# Neural-network predictions for materials that may not exist (not simulated directly)

Calculations on the junction between In0.5Ga0.5As and cadmium sulfide on GaSb(110) with ML-HSE06 + spin-orbit coupling (remark: this method failed a lab check) yield an electron barrier from the first layer into the second of 0.3 eV. With ML-HSE06 + spin-orbit coupling, we obtain for the junction between In0.625Ga0.375As and Al0.375Ga0.625As0.25P0.75 on GaAs(001) (remark: this method failed a lab check) an electron barrier from the first layer into the second of 0.5 eV. Calculations on the junction between In0.25Ga0.75As and In0.4375Ga0.5625As on GaAs(001) with ML-HSE06 + spin-orbit coupling (remark: this method failed a lab check) yield an electron barrier from the first layer into the second of -0.1 eV. With ML-HSE06 + spin-orbit coupling, we obtain for the junction between magnesium selenide and ZnS0.375Te0.625 on Si0.25Ge0.75(001) (remark: this method failed a lab check) an electron barrier from the first layer into the second of 0.0 eV.